Surrogate-model predictions

cubic BAs [F-43m], Cd on B's site next to interstitial O by ML-estimated HSE06 => binding energy (> 0 is attractive) for neutral pair from neutral constituents 0.27 eV
aluminum nitride, V_N-Cr_i complex by surrogate HSE06 (remark: shallow levels aren't counted) => (+4/+3) transition level above the valence band 0.08 eV
4H-silicon carbide, Cl_C-F_C complex by estimated HSE06 => binding energy (> 0 is attractive) for neutral pair from neutral constituents 1.91 eV
C [Fd-3m], O on C's site next to Te on C's site by estimated HSE06 => binding energy (> 0 is attractive) for neutral pair from neutral constituents 5.64 eV
gallium(III) arsenide, As_Ga-In_Ga complex by estimated HSE06 => binding energy (> 0 is attractive) for neutral pair from neutral constituents 0.08 eV
rutile TiO2 [P42/mnm], Mn on Ti's site next to interstitial vanadium (V, which isn't a vacancy) by ML-HSE06 (remark: shallow levels aren't counted) => (0/−1) acceptor level above the valence band 3.09 eV
monoclinic ZrO2 [P21/c], Ge on Zr's site next to W on Zr's site by estimated HSE06 (remark: shallow levels aren't counted) => (+3/+2) triple donor level above the valence band 0.16 eV
ordered Hf0.5Zr0.5O2 [Pc, monoclinic], P_Hf-P_Hf complex, an ordered alloy by estimated HSE06 => binding energy (> 0 is attractive) for neutral pair from neutral constituents 1.65 eV
rhombohedral yttrium oxyfluoride, migration of the Ti interstitial, charge state +4 by estimated HSE06 => migration barrier 2.16 eV
monoclinic hafnium dioxide, migration of the Ti interstitial, charge state +3 by ML-predicted r2SCAN => migration barrier 2.61 eV
diamond cubic Si [Fd-3m], Mg on Si's site next to interstitial F by surrogate HSE06 (remark: shallow levels aren't counted) => (0/−1) acceptor level above the valence band 0.53 eV
CuAu-I ordered InGaAs2 [P-4m2], Zr on Ga's site next to a vacancy of In, an ordered alloy by estimated HSE06 => binding energy (> 0 is attractive) for Zr_Ga^{•} + V_In′ → (Zr_Ga–V_In)^{×} 0.52 eV
alpha-Al2O3 [R-3c], Be on Al's site next to N on O's site by ML-estimated HSE06 => binding energy (> 0 is attractive) for neutral pair from neutral constituents 1.26 eV
alpha-quartz SiO2 [P3221], Sb on Si's site next to interstitial H by estimated HSE06 => binding energy (> 0 is attractive) for Sb_Si′ + H_i′ → (Sb_Si–H_i)′′ -0.19 eV
hexagonal La2O3 [P-3m1], Mg on La's site next to interstitial Ni by surrogate HSE06 => binding energy (> 0 is attractive) for Mg_La′ + Ni_i′′ → (Mg_La–Ni_i)′′′ 0.31 eV
β-Si3N4 [P63/m], interstitial Cr next to interstitial H by estimated HSE06 (remark: shallow levels aren't counted) => (+2/+1) double donor level above the valence band 1.73 eV